Estimates for ideal, clean interfaces

We ran ML-r2SCAN+rVV10 on the Ru2Si (001) (Pnma)/Ag3Sn (100) (Pmmn) interface and found that its work of separation is 2.4 J/m^2. We ran ML-r2SCAN+rVV10 on the ScAuSn (110) (F-43m)/BN (0001) (P63/mmc) interface and found that its work of separation is 0.38 J/m^2. We ran ML-r2SCAN+rVV10 on P63/mcm Ti5Si3(0001) on P21/m V2O5(001) (remark: this method failed a lab check: work of separation) and found that its work of separation is 4.4 J/m^2. We ran ML-r2SCAN+rVV10 on the Ta (110) (Im-3m)/Ag (111) (Fm-3m) interface and found that its work of separation is 3.11 J/m^2.